tetragonal CGaHf2 (I-42d, #122)
functional: ML-r2SCAN
resistivity at 300 K: 32.4 μΩ cm

orthorhombic Hf2MoN2Si (Amm2, #38)
functional: ML-r2SCAN
resistivity at 300 K: 48 μΩ cm